README: all listed values are machine-learned estimates of what the stated method would give and should not be cited as calculations or measurements. Some random noise has been added.

The ML-predicted r2SCAN interfacial segregation energy (energy at the preferred interface site, taking the semiconductor interior as zero) for the Li_i defect at an interface site in the Hf5Ge3/Ge(111) stack (remark: an idealized interface) is -0.4 eV.
Estimated interstitial trapping energy (energy before capture minus energy after, neutral charge states throughout) for a single vanadium interstitial held at a vacancy whose nearest neighbours include two Be in silicon (ML-predicted HSE06): 2.37 eV.
Here the solute segregation energy (energy with the dopant at its preferred interface site less that with it in the semiconductor) for the Se-on-Ge substitution sitting between the Ta film and the Ge(001) surface (remark: an idealized interface) is given by ML-predicted r2SCAN as -1.96 eV.
If ML-predicted HSE06 is used for one Mo atom in an interstitial position with the Si-on-Al substitution as its nearest neighbour in α-Al2O3, the resulting neutral-pair binding energy is 1.4 eV.
With exchange and correlation described by ML-predicted HSE06, the capture energy (drop in energy on adding one neutral interstitial to the neutral cluster) for O at an interstitial site added to a dopant-vacancy complex of composition Mg3V in germanium is about 4.5 eV.
ML-predicted HSE06 total association energy (energy released when the vacancy and all dopants come together, all species neutral) for the dopant-decorated vacancy TeSe3V in Si: about 10.52 eV.
For TiIr on Ge(001) with an interstitial Mn atom at the interface (remark: an idealized interface), the ML-predicted r2SCAN dopant segregation energy is -2.2 eV.
With ML-predicted r2SCAN+rVV10, the relaxed separation energy per unit area for the Mo(110)/Ga2O3(100) (β-gallia structure) interface with F impurities at 1.3e15 cm⁻² (remark: this method failed a lab check: a work of adhesion's change between two substrates) is 0.84 J/m2.
The ML-predicted HSE06 result for the neutral complex binding energy of SiGe with the Sc-on-Ge substitution sitting right next to one Ag atom in place of a host Si atom is 1.7 eV.
In ML-predicted HSE06, the neutral-pair binding energy (positive when the pair is more stable than its separate neutral parts) associated with a defect pair in HfZrO4 (Pc) with Pt on the Hf sublattice next to the V_Hf defect is about 0.48 eV.
The ML-predicted HSE06 data give the pairwise binding energy for the Mo-on-Si substitution immediately neighbouring interstitial Nb in silicon (remark: all defects neutral) as 2.2 eV.
As for Sb on the Cd sublattice paired with the B_i defect at nearest-neighbour distance in CdTe (F-43m), the defect binding energy (pair and separate parts all uncharged, positive means bound) with ML-predicted HSE06 comes out at 2.0 eV.
Q: What is the ML-predicted HSE06 neutral-pair binding energy (positive when the pair is more stable than its separate neutral parts) for a complex of one Au atom in an interstitial position and In substituting for Si at nearest-neighbour separation in silicon? A: 0.7 eV.
Note that the ML-predicted HSE06 binding energy (cost of moving the two defects far apart, all species neutral) for the nearest-neighbour pair of a single vanadium atom replacing Si and Pt at an interstitial site in SiGe, ordered as zinc blende (the real alloy is random) is 2.06 eV.
Note on a defect pair in SiGe (F-43m) with Au at a site normally held by Ge next to a single N atom replacing Ge: pair binding strength (energy by which the neutral pair lies below its separate neutral constituents) with ML-predicted HSE06 is 1.4 eV.
The predicted binding energy (drop in energy from two distant neutral defects to one neutral pair) for substitutional Cd on the Si site adjacent to Ge occupying one Si site in Si, using ML-predicted HSE06, is 0.28 eV.
